According to ML-r2SCAN, VB on Si (001), with interfacial Ba has an interfacial energy σ of 1.9 J/m2.
At the ML-r2SCAN level, Ni2Ge on ZnTe(001) shows an interfacial energy σ of 1.2 J/m2.
At the ML-r2SCAN level, RhSb on Si (110) shows an interfacial energy σ of 0.0 J/m2.
At the ML-r2SCAN level, Pt2Si on InAs (001) shows an interfacial energy σ of 0.9 J/m2.